Estimates, from a fitted model

For each compound: ML-estimated P-wave velocity [m/s]; ML-estimated thermal conductivity [W m⁻¹ K⁻¹]; ML-estimated shear modulus [GPa]
ZnEu2N2 4497, 3.1, 48.1
SmH2O2F 5045, 1.8, 35.8
Ti2Zr 5238, 16, 36.1
Zr6Ca5Se3N6O14 6243, 2.2, 52
ZnSeNi2Sb2 4464, 22, 42.8
ZrAlMo 5977, 13, 73
Sr3Co2Si3O12 6909, 3.8, 69
K8Mg14.11Cu3.89Sb28 3425, 1.2, 15.6
Mg2Sr2Rb3F11 4699, 1.6, 28.0
Si4C 9814, 53, 91
Zn0.1Mg1.9Si0.79Sn0.2Sb0.01 6649, 2.9, 42.3
Tl0.8Bi0.2 1980, 17, 7.5
Mg8Eu3SrSb8 3955, 2.8, 26.9
La2Ta0.0513C2.5147 4574, 2.8, 38.4
CaSeBr4 2575, 0.9, 7.8
CaSe0.03S0.97O4 5648, 4.7, 28.9
Nd0.99Y0.01 2845, 11, 15.7
BeSr2SbP 4493, 1.8, 29.0
NiFeEuAs2 3862, 6.8, 34.8
BrHINa 2364, 0.8, 4.71
SnCdSbP 3894, 2.5, 22.3
orthorhombic Zn2GeH2S5 (space group Imm2) 4519, 2.5, 19.3
SrMnC2O6 5848, 2.9, 35.5
Zr0.9Hf0.1 4485, 17, 38.4
BaCs2As4Se12 2442, 0.49, 8.6
Co0.01H1.99 2244, 3.5, 0.99
ZnVRbO4 4078, 1.8, 17.5
Si2CO (space group P63/mmc) 9077, 34, 77
PdCoGa 4911, 20, 55
Cu3P2 (tricopper diphosphide) 5148, 21, 44.3
Zn0.2Mg1.8Si0.49Sn0.5Bi0.01 5706, 2.6, 38.3
Mg2Cs3Te6Sb 2314, 0.47, 7.1